Estimates, from a fitted model

Columns: ML-estimated Debye temperature θ_D [kelvin]; ML-estimated shear modulus [GPa]; ML-estimated highest optical phonon frequency [cm⁻¹]; ML-estimated thermal expansion coefficient α [10⁻⁶/K]
Er₃Si₄Pd₄ (No. 71): 321 64 368 11.9
ScPd2C: 308 53 611 11.4
NdFe2Se4: 213 20.6 267 14.8
LuCu3O2: 270 36.2 522 11.8
TlTaS₂ (No. 194): 162 23.6 382 11.9
Sc₂CrB₂Pd₀.₀₁Rh₄.₉₉: 406 92 525 9.9
TaF2: 284 37.2 461 9.1
LaNi2B2: 379 60 644 9.2
Ni₀.₁₈Co₁.₈₂B: 549 105 582 11.6
RuO (No. 62): 463 85 562 7.5
Nb₀.₉₃Hf₀.₀₇: 255 33.5 224 7.7
BaAl4Ir2: 298 49.7 374 10.5
Ba₂AuCd₇: 172 18.3 140 20.8
Sr₃Ta₂ZnO₉ (No. 164): 364 65 846 9.9
ScCoSb: 343 59 268 12.1
AlRh₂P₂: 369 70 485 10.5
Dy₀.₀₆Yb₀.₉₄Ni₂: 257 44.0 255 13.5
Mg4Sn6Pd7: 255 36.1 247 15.7
HoAlGe₃: 288 43.5 316 13.0
Lu₂TlPt₂ (No. 127): 185 39.8 176 12.6
MgEu₂Sb: 190 21.2 167 19.8
ZnNi₃As: 295 54 309 13.6
DyB₂Ru: 483 116 661 8.2
As₂CoH₄Cl₈: 178 6.1 1503 28.7